Surrogate-model predictions for known or invented materials

Task: estimate the ML-r2SCAN + SOC result for Ag2AuVS4 (P-42m, no. 111).
Answer: r2SCAN+SOC band gap 0.83 eV

Q: What does ML-r2SCAN + SOC give for KRbH2 (P4/mmm, no. 123)?
A: The r2SCAN+SOC band gap is 3.21 eV.

Q: What does ML-r2SCAN + SOC give for KP5S8 (Pc)?
A: The r2SCAN+SOC band gap is 2.50 eV.

Task: estimate the ML-r2SCAN + SOC result for HgSi2Te4 (I4/m).
Answer: r2SCAN+SOC band gap 1.03 eV

Q: What does ML-r2SCAN + SOC give for In2HgGe2Te2Se4 (I-4, no. 82)?
A: The r2SCAN+SOC band gap is 0.55 eV.

Task: estimate the ML-r2SCAN + SOC result for CsK2Rb3BiSb (P-1, no. 2).
Answer: r2SCAN+SOC band gap 0.31 eV

Q: What does ML-r2SCAN + SOC give for HfSe2Cl12 (Fdd2)?
A: The r2SCAN+SOC band gap is 3.20 eV.

Q: What does ML-r2SCAN + SOC give for Gd4Y2Te8WO28 (P2/c, no. 13)?
A: The r2SCAN+SOC band gap is 3.25 eV.

Q: What does ML-r2SCAN + SOC give for Ru6H10Br2Cu2N2O2 (C2/c, no. 15)?
A: The r2SCAN+SOC band gap is 0.40 eV.

Q: What does ML-r2SCAN + SOC give for Li2BaGeS4 (I-42m, no. 121)?
A: The r2SCAN+SOC band gap is 2.58 eV.

Task: estimate the ML-r2SCAN + SOC result for Ag2InAsS4 (Imma).
Answer: r2SCAN+SOC band gap 0.20 eV

Task: estimate the ML-r2SCAN + SOC result for Ba3Ti7V6Pb6O38 (P-1, no. 2).
Answer: r2SCAN+SOC band gap 2.36 eV